{"formula": "HfCa3O5", "sg": "P21/c", "xc": "ML-DFT-r2SCAN", "shear modulus [GPa]": 67}